Ba2HOI [P3m1] | ML-r²SCAN+rVV10 (remark: without LO-TO splitting) | highest-frequency Γ mode without LO–TO splitting: 908 cm⁻¹
LiH2PO2 [Pnma, No. 62] | ML-hybrid DFT (HSE06) | predicted E_g: 7.30 eV
Xe (110)/InAs (100) stack | ML-r²SCAN+rVV10 with HSE06 band edges | valence-band edge of Xe above that of InAs: -3.53 eV
ordered Na0.8Li0.2At [R-3m, No. 166], (10-17) surface | ML-r²SCAN+rVV10 | ionization energy: 5.58 eV
W6YS8 [R-3, No. 148], (10-11) surface | ML-DFT (r2SCAN) | E_vac − E_F: 4.47 eV
RuNbB2 [Pmc2_1, No. 26] | ML-DFT (r2SCAN) | G: 135 GPa
Al3Pt2Hf [Pmc2_1, No. 26] | ML-DFT (r2SCAN) | plasma energy ħω_p: 3.47 eV
Ni4MnLiF15 [C2/c, No. 15] | ML-hybrid DFT (HSE06) | predicted E_g: 0.78 eV
Sr3CaCu [P21/m] | ML-DFT (r2SCAN) | compression modulus: 15.6 GPa
ScCa6Sr3B2P3O21 [Cm, No. 8] | ML-DFT (r2SCAN) | α_V/3 at 300 K: 10.8 ppm/K
Cr4AlNaTe8 [F-43m, No. 216], point defect Al_{i}, growth conditions most conducive to defect formation | ML-r²SCAN+rVV10 with HSE06 band edges (remark: further charges may be stable) | ΔH_f (E_F = E_VBM + E_g/2): 1.84 eV
1L GeS on a TiN (110) electrode | ML-r²SCAN+rVV10 | unrelaxed work of separation W_sep: 3.38 J m⁻²
Cmce Ga(001) on Fm-3m Li3Sb(111) | ML-r²SCAN+rVV10 with HSE06 band edges (remark: this method failed a lab check) | Schottky barrier to the conduction band: 0.86 eV
largely disordered Lu in contact with a-HfSiO4, with 7 interfacial O atoms per nm² | ML-DFT (r2SCAN) (remark: a learned potential made the glass; this method failed a lab check) | Φ_m,eff: 3.59 eV
Al0.625Ga0.375As/AlAs on InP(001) | ML-HSE06 + spin-orbit coupling (remark: this method failed a lab check) | conduction-band edge of AlAs above that of Al0.625Ga0.375As: -0.13 eV
Pd12Co3Fe10Sc12Zr3 [P4mm, No. 99] | ML-DFT (r2SCAN) | predicted E_g: 0.00 eV
Bi2S3 [P2_1/m, No. 11], (100) surface, from the bulk band edges | ML-hybrid DFT (HSE06) | ionization energy: 6.01 eV
AlCaBO4 [I-4, No. 82] | ML-DFT (r2SCAN) | optical dielectric constant: 2.73
GaPdHo [Pnma, No. 62], (001) surface | ML-DFT (r2SCAN) | E_vac − E_F: 3.45 eV
Ga2CoBa [Immm, No. 71] | ML-DFT (r2SCAN) | enthalpy of formation: -0.27 eV per atom
film of Ir (001) on BeO (10−10) | ML-r²SCAN+rVV10 (remark: this method failed a lab check) | work of separation W_sep: 1.03 J m⁻²
MnCs6Br8 [Fm-3m, No. 225] | ML-r²SCAN+U+rVV10 | electron effective mass m*: 0.45 mₑ
GaN [F-43m, No. 216], point defect S_{N} | ML-hybrid DFT (HSE06) (remark: further charges may be stable) | (0/+) donor level above the valence band: 2.99 eV
LaIr5/Ga2AsP (110) contact | ML-DFT (r2SCAN) | interfacial energy: -0.52 J m⁻²